# Surrogate-model predictions for real and hypothetical materials (not simulated directly)

We ran ML-r2SCAN on orthorhombic Mg₆Ga₅Zn (#71) and found that its interband ε2 (1.5 eV) is 13.1.